Task: estimate the ML-r²SCAN+rVV10 result for amorphous Hf67Mo33 oxide (remark: a learned potential made the glass).
Answer: density 7.7 g/cm3

Task: estimate the ML-r²SCAN+rVV10 result for amorphous Ga43Si28Sc23Mo6 oxide (remark: a learned potential made the glass).
Answer: density 4.0 g/cm3

Task: estimate the ML-r²SCAN+rVV10 result for non-crystalline LaAlTaOx (La:Al:Ta = 72:19:9) (remark: a learned potential made the glass).
Answer: density 6.1 g/cm3

Q: What does ML-r²SCAN+rVV10 give for non-crystalline GeNbOx (Ge:Nb = 75:25) (remark: a learned potential made the glass)?
A: The density is 3.8 g/cm3.

Task: estimate the ML-r²SCAN+rVV10 result for non-crystalline aluminum yttrium oxide (Y/(Al+Y) = 0.43) (remark: a learned potential made the glass).
Answer: density 4.1 g/cm3

Task: estimate the ML-r²SCAN+rVV10 result for amorphous Cr57La43 oxide (remark: a learned potential made the glass).
Answer: density 5.3 g/cm3

Task: estimate the ML-r²SCAN result for amorphous Ga43Mo37B20 (remark: a learned potential made the glass).
Answer: density 7.9 g/cm3

Task: estimate the ML-r²SCAN result for a-Mo–Sn (58 at.% Mo and 42 at.% Sn) (remark: a learned potential made the glass).
Answer: density 9.0 g/cm3

Q: What does ML-r²SCAN+rVV10 give for non-crystalline BSiAlOx (B:Si:Al = 60:22:18) (remark: a learned potential made the glass)?
A: The density is 2.1 g/cm3.

Q: What does ML-r²SCAN+rVV10 give for non-crystalline Ga–As–S (35 at.% Ga, 16 at.% As and 49 at.% S) (remark: a learned potential made the glass)?
A: The density is 3.7 g/cm3.

Task: estimate the ML-r²SCAN+rVV10 result for non-crystalline HfSrZrOx (Hf:Sr:Zr = 49:37:14) (remark: a learned potential made the glass).
Answer: density 6.9 g/cm3

Q: What does ML-r²SCAN+rVV10 give for amorphous Si98Lu2 oxide (remark: a learned potential made the glass)?
A: The density is 2.3 g/cm3.